Machine-learning estimates, not calculations

When K_i migration in hexagonal boron nitride [P6_3/mmc] (singly positive) is calculated with ML-r2SCAN, the migration barrier is 0.31 eV. When La migration by the interstitial mechanism in WS2 [P63/mmc] (bulk 2H, charge +3) is calculated with ML-predicted r2SCAN, the migration barrier is 1.5 eV. When Ta migration by the interstitial mechanism in Al2O3 [C2/m] (θ-phase, charge +5) is calculated with surrogate r2SCAN, the migration barrier is 2.45 eV. We ran ML-estimated r2SCAN on Mg migration by the interstitial mechanism in SiC [P63mc] (4H, charge 0) and found that its migration barrier is 2.16 eV. We ran ML-predicted HSE06 on interstitial vanadium diffusion in orthorhombic disilicon dinitride oxide [Cmc2_1] (triply positive) and found that its migration barrier is 0.81 eV. We ran surrogate HSE06 on Hf_i migration in rhombohedral lithium metatantalate [R3c] (net charge +4) and found that its migration barrier is 3.37 eV. When diffusion of the Mg_Ta-V_Ta complex in bcc elemental tantalum [Im-3m] is calculated with ML-predicted r2SCAN, the migration barrier is 0.82 eV. We ran surrogate HSE06 on Mo migration by the interstitial mechanism in Y3Al5O12 [Ia-3d] (garnet, charge +2) and found that its migration barrier is 1.17 eV. We ran ML-estimated HSE06 on B_i migration in monoclinic hafnium dioxide [P2_1/c] (singly positive) and found that its migration barrier is 1.2 eV. We ran ML-r2SCAN on C_i migration in α-quartz silicon(IV) oxide [P3_221] (net charge +4) and found that its migration barrier is 1.51 eV. When diffusion of the C_N-V_N complex in wurtzite aluminium nitride [P6_3mc] (doubly negative) is calculated with ML-predicted r2SCAN, the migration barrier is 4.67 eV. When Ni_i migration in tetragonal zirconium oxide [P4_2/nmc] (doubly positive) is calculated with ML-predicted r2SCAN, the migration barrier is 2.25 eV. When Pd migration by the interstitial mechanism in ZnS [F-43m] (zinc-blende, charge 0) is calculated with ML-HSE06, the migration barrier is 0.57 eV. When Y_i migration in rocksalt magnesium monoxide [Fm-3m] (triply positive) is calculated with surrogate r2SCAN, the migration barrier is 2.74 eV. We ran ML-predicted HSE06 on Si_i migration in ordered zincblende InGaAs2 [P-4m2] (net charge 0) and found that its migration barrier is 0.58 eV. When Ta_i migration in wurtzite beryllium monoxide [P6_3mc] (doubly positive) is calculated with ML-predicted r2SCAN, the migration barrier is 2.08 eV. When Be_i migration in zincblende zinc telluride [F-43m] (net charge 0) is calculated with ML-predicted r2SCAN, the migration barrier is 0.65 eV. We ran estimated r2SCAN on S_i migration in wurtzite gallium mononitride [P6_3mc] (doubly positive) and found that its migration barrier is 1.27 eV. When Se_i migration in bixbyite indium sesquioxide [Ia-3] (doubly positive) is calculated with estimated HSE06, the migration barrier is 1.4 eV. We ran surrogate r2SCAN on Fe migration by the vacancy mechanism in Si [Fd-3m] (diamond-cubic, on Si's site, paired with a vacancy of Si, charge -1) and found that its migration barrier is 1.31 eV. We ran ML-HSE06 on diffusion of the N_O-V_O complex in tetragonal strontium titanium oxide [I4/mcm] (singly negative) and found that its migration barrier is 2.31 eV. When Si migration by the interstitial mechanism in C [Fd-3m] (diamond-cubic, charge +2) is calculated with estimated HSE06, the migration barrier is 2.74 eV. We ran ML-predicted HSE06 on B_i migration in zincblende cadmium(II) telluride [F-43m] (net charge 0) and found that its migration barrier is 0.83 eV. When Ba_i migration in β-trisilicon tetranitride [P6_3/m] (doubly positive) is calculated with ML-predicted r2SCAN, the migration barrier is 0.33 eV. We ran ML-estimated r2SCAN on Cd migration by the vacancy mechanism in GaAs [F-43m] (zinc-blende, on Ga's site, paired with a vacancy of Ga, charge -4) and found that its migration barrier is 1.91 eV. We ran estimated HSE06 on C_i migration in cuprite dicopper oxide [Pn-3m] (doubly positive) and found that its migration barrier is 1.15 eV. We ran ML-r2SCAN on diffusion of the F_Ti-V_Ti complex in hcp titanium [P6_3/mmc] and found that its migration barrier is 1.19 eV. When Si migration by the interstitial mechanism in TiO2 [P42/mnm] (rutile, charge +2) is calculated with surrogate r2SCAN, the migration barrier is 0.92 eV. When Zr_i migration in hexagonal lanthanum(III) oxide [P-3m1] (net charge +4) is calculated with ML-estimated r2SCAN, the migration barrier is 1.74 eV. We ran ML-estimated r2SCAN on Te migration by the vacancy mechanism in TiN [Fm-3m] (rock-salt, on N's site, paired with a vacancy of N) and found that its migration barrier is 4.03 eV. When Te_i migration in zincblende zinc monoselenide [F-43m] (doubly negative) is calculated with surrogate r2SCAN, the migration barrier is 0.97 eV. When Ti_i migration in zircon-type hafnium(IV) silicate [I4_1/amd] (triply positive) is calculated with estimated HSE06, the migration barrier is 0.66 eV.